Surrogate-model predictions

Task: estimate the surrogate r2SCAN+rVV10 result for Pm-3m ZrRh3(110) on I4/mmm Bi2O2Se(112) (remark: this method failed a lab check: work of separation).
Answer: work of separation 2.69 J/m²

Task: estimate the surrogate r2SCAN+rVV10 result for the body-centered cubic Na (110)/monoclinic MnPS₃ (001) interface (remark: this method failed a lab check: work of separation).
Answer: work of separation 0.69 J/m²

Task: estimate the surrogate r2SCAN+rVV10 result for the tetragonal AgGaS₂ (110)/orthorhombic perovskite NdRhO₃ (100) interface.
Answer: work of separation 1.37 J/m²

Task: estimate the surrogate r2SCAN+rVV10 result for the cubic ZrB₁₂ (111)/rutile-type IrO₂ (101) interface.
Answer: work of separation 4.61 J/m²

Q: What does surrogate r2SCAN+rVV10 give for Pm-3n V3Sn(100) on Pnma Sr3SiO(010) (remark: this method failed a lab check: work of separation)?
A: The work of separation is 1.87 J/m².

Q: What does surrogate r2SCAN+rVV10 give for the Fe2P-type Pd₂Si (10-10)/tetragonal Ni₂B (110) interface?
A: The work of separation is 3.74 J/m².

Task: estimate the surrogate r2SCAN+rVV10 result for the cubic NbC (100)/trigonal MgCl₂ (0001) interface (remark: this method failed a lab check: work of separation).
Answer: work of separation 0.42 J/m²

Task: estimate the surrogate r2SCAN+rVV10 result for P6/mmm ThNi2(10-11) on Pnma TcP3(100) (remark: this method failed a lab check: work of separation).
Answer: work of separation 3.21 J/m²

Task: estimate the surrogate r2SCAN+rVV10 result for the orthorhombic perovskite YScO₃ (110)/rhombohedral Fe₂O₃ (01-12) interface.
Answer: work of separation 2.05 J/m²

Q: What does surrogate r2SCAN+rVV10 give for P4/nmm ZrSiSe(001) on Fm-3m Cs2PbCl6(100) (remark: this method failed a lab check: work of separation)?
A: The work of separation is 0.19 J/m².

Q: What does surrogate r2SCAN+rVV10 give for Hf (0001) in contact with C-terminated Ti₃AlC (001) (antiperovskite type) (remark: this method has passed no lab check, and failed one on pairs that react)?
A: The work of separation is 3.73 J/m².

Q: What does surrogate r2SCAN+rVV10 give for the rhombohedral InGaZnO₄ (11-20)/cubic PbS (111) interface?
A: The work of separation is 0.53 J/m².

Q: What does surrogate r2SCAN+rVV10 give for the trigonal PtSe₂ (0001)/trigonal Ti₃O (0001) interface?
A: The work of separation is 2.9 J/m².

Task: estimate the surrogate r2SCAN+rVV10 result for the hexagonal Ho (0001)/rhombohedral RbHoS₂ (11-20) interface (remark: this method failed a lab check: work of separation).
Answer: work of separation 1.35 J/m²

Task: estimate the surrogate r2SCAN+rVV10 result for Pm-3m TaIr3(100) on I4/mcm Ta2Si(101).
Answer: work of separation 5.42 J/m²

Q: What does surrogate r2SCAN+rVV10 give for the cubic CoSi (110)/face-centered cubic Pd (110) interface?
A: The work of separation is 4 J/m².

Task: estimate the surrogate r2SCAN+rVV10 result for the rhombohedral NiS (02-21)/body-centered cubic Nb (110) interface.
Answer: work of separation 3.95 J/m²

Q: What does surrogate r2SCAN+rVV10 give for the hexagonal NiSb (10-11)/antifluorite Rh₂P (100) interface?
A: The work of separation is 3.73 J/m².

Task: estimate the surrogate r2SCAN+rVV10 result for the cubic PrB₆ (111)/hexagonal Al₅C₃N (0001) interface (remark: this method failed a lab check: work of separation).
Answer: work of separation 1.2 J/m²

Q: What does surrogate r2SCAN+rVV10 give for the cubic Pd₁₃Te₃ (111)/cubic Li₂Te (111) interface (remark: this method failed a lab check: work of separation)?
A: The work of separation is 1.38 J/m².

Task: estimate the surrogate r2SCAN+rVV10 result for Fm-3m TiC(100) on Pnma Ni3B(010).
Answer: work of separation 3.77 J/m²

Task: estimate the surrogate r2SCAN+rVV10 result for Pm-3m Sc3InN(110) on Pnnm PtO2(110) (remark: this method failed a lab check: work of separation).
Answer: work of separation 4.79 J/m²

Q: What does surrogate r2SCAN+rVV10 give for the hexagonal Mg (10-10)/hexagonal Ta₂AlC (0001) interface?
A: The work of separation is 3.43 J/m².

Task: estimate the surrogate r2SCAN+rVV10 result for the cubic Ba₃SnO (100)/hexagonal Pd₂Ge (10-10) interface.
Answer: work of separation 1.95 J/m²

Task: estimate the surrogate r2SCAN+rVV10 result for the cubic CoSi₂ (110)/cubic SrMg (110) interface.
Answer: work of separation 2.46 J/m²

Task: estimate the surrogate r2SCAN+rVV10 result for I4/mcm Ta2B(101) on R-3m Bi2Te2S(0001) (remark: this method failed a lab check: work of separation).
Answer: work of separation 1.87 J/m²

Q: What does surrogate r2SCAN+rVV10 give for the orthorhombic Sr₃As₄ (110)/defect chalcopyrite ZnAl₂Te₄ (100) interface?
A: The work of separation is 0.82 J/m².

Q: What does surrogate r2SCAN+rVV10 give for Ru (0001) in contact with TiSi₂ (010) (C49 structure) (remark: this method has passed no lab check, and failed one on pairs that react)?
A: The work of separation is 4.76 J/m².

Q: What does surrogate r2SCAN+rVV10 give for the orthorhombic CoB (110)/cubic NaCl (100) interface (remark: this method failed a lab check: work of separation)?
A: The work of separation is 0.76 J/m².

Q: What does surrogate r2SCAN+rVV10 give for the cubic Cu₃Au (110)/monoclinic TiO (001) interface?
A: The work of separation is 2.33 J/m².

Task: estimate the surrogate r2SCAN+rVV10 result for the face-centered cubic Rh (111)/cubic Ca (110) interface.
Answer: work of separation 3.05 J/m²

Q: What does surrogate r2SCAN+rVV10 give for the monoclinic Cu₆Sn₅ (001)/tetragonal HfH₂ (101) interface?
A: The work of separation is 1.96 J/m².